# Neural-network predictions for known or invented materials

ML-r²SCAN run on monoclinic SrAl2O4 [P21/c] finished: modulus of elasticity in shear = 48.7 GPa
ML-r2SCAN+rVV10 run on amorphous Ge47As24Sb4Se25 (remark: a learned potential made the glass) finished: density = 5.00 g/cm^3